# Values estimated by a neural network for possibly hypothetical materials

At the ML-DFT-r2SCAN level, Cu3(AsO4)2 (P21/c) shows a hole effective mass m_h* of 6.7 mₑ.
According to ML-DFT-r2SCAN, the a-SiO2/a-HfO2 interface with Ba–Sm oxide interlayer (cation ratio 50:50) (remark: a learned potential made the glass; this method failed a lab check; the HfO2 is largely crystalline) has a threshold voltage shift of -1.003 V.
At the ML-DFT-r2SCAN level, a single niobium impurity atom in fcc Cu shows a heat of solution with respect to the pure elemental solute of 1.32 eV.
At the ML-r2SCAN+rVV10 level, the (111) surface of MgZn4HgTe4S2 (P1) shows an ionization potential of 5.68 eV.